Calculated results with some random noise added

Q: What does approximate HSE06 give for N on O's site next to interstitial H in beta-Ga2O3 (C2/m)?
A: The thermodynamic +3/+2 level above the valence band is 0.67 eV.

Q: What does approximate HSE06 give for the 1NN complex of substitutional Ti on the Hf site with substitutional Zr on the Hf site in monoclinic HfO2?
A: The -1/-2 thermodynamic level (from VBM) is 5.25 eV.